Estimates for ideal, clean interfaces

We ran ML-estimated r2SCAN+rVV10 on the B2 HoHg (111)/hexagonal Ru (10-11) interface and found that its work of separation (WoS) is 3.7 J/m2.

We ran ML-estimated r2SCAN+rVV10 on the chalcopyrite-type ZnSnSb2 (101)/rutile-type CoF2 (100) interface and found that its work of separation (WoS) is 0.6 J/m2.

We ran ML-estimated r2SCAN+rVV10 on the TiSi2 (010) [Fddd]/tetragonal Mo5Si3 (110) interface and found that its work of separation (WoS) is 3.9 J/m2.

When the trigonal Ho2O2Se (0001)/benitoite-type BaTiSi3O9 (0001) interface is calculated with ML-estimated r2SCAN+rVV10, the work of separation (WoS) is 1.4 J/m2.

When the hexagonal Zr5Si3 (10-10)/Pu2C3-type Y2C3 (100) interface is calculated with ML-estimated r2SCAN+rVV10, the work of separation (WoS) is 2.7 J/m2.

We ran ML-estimated r2SCAN+rVV10 on the orthorhombic CoGe2 (111)/tetragonal LaOF (001) interface (remark: this method failed a lab check: work of separation) and found that its work of separation (WoS) is 0.6 J/m2.

We ran ML-estimated r2SCAN+rVV10 on the cubic antiperovskite K3AuO (110)/rhombohedral Ca2AsI (10-14) interface and found that its work of separation (WoS) is 0.5 J/m2.

When the face-centered cubic Pt (100)/cubic BaMoO3 (110) interface is calculated with ML-estimated r2SCAN+rVV10, the work of separation (WoS) is 2.1 J/m2.

We ran ML-estimated r2SCAN+rVV10 on the CrSi2-type NbGe2 (10-11)/hexagonal BaAg5 (11-21) interface and found that its work of separation (WoS) is 1.9 J/m2.

When Pm-3m ScPt(110) on R-3m CaCN2(01-12) is calculated with ML-estimated r2SCAN+rVV10 (remark: this method failed a lab check: work of separation), the work of separation (WoS) is 1.1 J/m2.

We ran ML-estimated r2SCAN+rVV10 on the monoclinic Pd7Se2 (100)/β-Ta2N (10-10) interface and found that its work of separation (WoS) is 3.9 J/m2.

We ran ML-estimated r2SCAN+rVV10 on the fcc Cu (100)/monoclinic CoGe (001) interface and found that its work of separation (WoS) is 3.1 J/m2.

We ran ML-estimated r2SCAN+rVV10 on the cubic Sc3InN (111)/cubic Ir (111) interface and found that its work of separation (WoS) is 5.1 J/m2.

When I4/mmm NbGa3(001) on Pm-3m VRh3(111) is calculated with ML-estimated r2SCAN+rVV10, the work of separation (WoS) is 4.2 J/m2.

We ran ML-estimated r2SCAN+rVV10 on the B2 NdCd (110)/NaCl-type ThP (100) interface and found that its work of separation (WoS) is 1.5 J/m2.

We ran ML-estimated r2SCAN+rVV10 on the hexagonal CuAlO2 (10-10)/tetragonal TlInTe2 (110) interface and found that its work of separation (WoS) is 0.5 J/m2.

When I41/amd Sn(110) on Pm-3m Cu3Au(100) is calculated with ML-estimated r2SCAN+rVV10, the work of separation (WoS) is 2.3 J/m2.

When the orthorhombic YGe3 (010)/rhombohedral NaInSe2 (10-14) interface is calculated with ML-estimated r2SCAN+rVV10 (remark: this method failed a lab check: work of separation), the work of separation (WoS) is 1.6 J/m2.

We ran ML-estimated r2SCAN+rVV10 on the hexagonal CdSe (10-10)/hexagonal CaAgP (10-10) interface and found that its work of separation (WoS) is 1.5 J/m2.

When the cubic BaO (100)/PbFCl-type NdSF (001) interface is calculated with ML-estimated r2SCAN+rVV10, the work of separation (WoS) is 0.7 J/m2.

When the hexagonal YB2 (10-10)/pyroxene-type BiGaO3 (001) interface is calculated with ML-estimated r2SCAN+rVV10 (remark: this method failed a lab check: work of separation), the work of separation (WoS) is 2.1 J/m2.

We ran ML-estimated r2SCAN+rVV10 on the rhombohedral Ti5Al2C3 (0001)/α-Al (110) interface and found that its work of separation (WoS) is 3.5 J/m2.

When the B2 HoHg (110)/hexagonal ZnO (11-20) interface is calculated with ML-estimated r2SCAN+rVV10 (remark: this method failed a lab check: work of separation), the work of separation (WoS) is 2.4 J/m2.

When R-3m KLaTe2(01-12) on I-42d CuGaS2(101) is calculated with ML-estimated r2SCAN+rVV10, the work of separation (WoS) is 0.7 J/m2.